Formula & Symmetry & Theory & Conduction band spin-splitting energy [meV] \\
\hline
SnMoO2S2 & P3m1, No. 156 & ML-r2SCAN with spin–orbit coupling & 0.4 \\
CsMnInBr2Cl2 & P2_1/m, No. 11 & ML-r2SCAN with spin–orbit coupling & 0.0 \\
Rb2InAlF6 & R-3 & ML-r2SCAN with spin–orbit coupling & 0.0 \\
BaCa3InGaO7 & P6_3mc, No. 186 & ML-r2SCAN with spin–orbit coupling & 0.0 \\
Na3GdAtBr6Cl & Pc, No. 7 & ML-r2SCAN with spin–orbit coupling & 4.5 \\
Si13H13N3O2S & P-1, No. 2 & ML-r2SCAN with spin–orbit coupling & 0.0 \\
Sr12H14N2O2Se2 & P-1 & ML-r2SCAN with spin–orbit coupling & 0.0 \\
RbPSeO2 & Immm, No. 71 & ML-r2SCAN with spin–orbit coupling & 0.0 \\